Predictions of a model fitted to DFT for known or invented materials (not calculations):

Calculations on amorphous Ge95Ta5 oxide with ML-HSE06 (remark: a learned potential made the glass) yield an estimated electronic band gap taking tail states into account of 4.87 eV.

With ML-r2SCAN, we obtain for IrBe₄Al (F4̄3m, No. 216) an ion-clamped dielectric constant (r²SCAN) of 21.7.

Calculations on a-SnO2-Al2O3-TeO2 (molar ratio 76.1:13.6:10.2) with ML-r2SCAN (remark: a learned potential made the glass) yield a static k value of 13.6.

With ML-r2SCAN, we obtain for CuIn₅S₈ (P4̄2m, No. 111) a mean κ_lat at 300 K with no phonon–isotope scattering (r2SCAN phonon BTE) of 4.7 W m⁻¹ K⁻¹.

Calculations on Sr2Ta2O7 (P-1) with ML-r2SCAN yield an electronic dielectric constant of 3.34.

With ML-r2SCAN, we obtain for Ca₇Bi₃N₂ (Cmmm, No. 65) a bulk resistivity at room temperature of 70 μΩ·cm.

Calculations on FeRh₇ (Im3̄m, No. 229) with ML-r2SCAN, quasi-harmonic to first order yield an αV/3 at 300 K (r2SCAN) of 8.9 10⁻⁶/K.

With ML-r2SCAN and r2SCAN+rVV10, we obtain for TlAgZrTe₃ (P2₁/m, No. 11) a static εr of 32.6.